Q: What does ML-r2SCAN give for amorphous SiAlSrO$_x$N$_y$ (Si:Al:Sr = 58:35:7, O:N = 60:40) (remark: a learned potential made the glass)?
A: The energy of formation per atom is -2.21 eV/atom.

Q: What does ML-r²SCAN+D3 give for amorphous As$_{0.15}$Sb$_{0.22}$S$_{0.63}$ (remark: a learned potential made the glass)?
A: The energy of formation per atom is -0.13 eV/atom.

Task: estimate the ML-r2SCAN result for amorphous As39Sc31Al30 oxynitride with 12% N (remark: a learned potential made the glass).
Answer: energy of formation per atom -2.63 eV/atom

Q: What does ML-r²SCAN+D3 give for amorphous As$_{0.33}$Sb$_{0.13}$Se$_{0.54}$ (remark: a learned potential made the glass)?
A: The energy of formation per atom is -0.06 eV/atom.